Approximate values: calculated results with some random noise added.

For P_Si at the a-Ni$_{0.50}$Si$_{0.50}$/Si contact (sample 2, plane 1, site 4, neighbours: 3 Ni, 3 Si), approximate r2SCAN (VASP, relaxed) gives the segregation energy relative to the bulk as about -0.84 eV.
The predicted valence-band edge of AlGa$_3$N$_4$ above that of InN for AlGa$_3$N$_4$ (010) (Cm) [wurtzite (11-20)] deposited on InN (10-10) (P6$_3$mc), using approximate r2SCAN+rVV10 with HSE06 band edges, is -1.12 eV.
Within approximate HSE06 with spin–orbit coupling, the conduction-band edge of In$_{0.6875}$Al$_{0.3125}$As above that of In$_{0.5625}$Al$_{0.3125}$Ga$_{0.125}$As for In0.5625Al0.3125Ga0.125As/In0.6875Al0.3125As on In0.6875Al0.3125As(110) comes to about 0.26 eV.
Modelling the Hf$_{Al}$–v$_{O}$ complex in corundum (Al$_2$O$_3$) with approximate r2SCAN meta-GGA, one finds that the pair binding energy (Hf$_{Al}^{+1}$ + v$_{O}^{0}$ → (Hf$_{Al}$-v$_{O}$)$^{+1}$, isolated defects minus complex) is 0.51 eV.
The φ$_{Bn}$ that approximate r2SCAN+rVV10 with HSE06 band edges assigns to InGaAs$_2$ (100) (P-4m2) [zincblende (110)] with a Co$_2$Al$_9$ (001) (P2$_1$/c) overlayer (remark: this method failed a lab check: a barrier's change between two metals on one substrate) is 0.34 eV.
Evaluating the metastable E$_{CBM}$ - E(+3/+4) for the Li$_{Ga}$–P$_{N}$ complex in alpha-GaN (remark: Li_Ga–P_N(+4) can rearrange into a lower defect; Li_Ga–P_N(+4) has rearranged away from the named sites; Li_Ga–P_N can rearrange into a lower defect) with approximate HSE06 hybrid DFT gives about 1.7 eV.
The approximate r2SCAN with HSE06 band edges data give the φ$_{Bn}$ for Tb deposited on c-BN (110) (remark: this method failed its lab check; 4f levels left out) as about 2.78 eV.
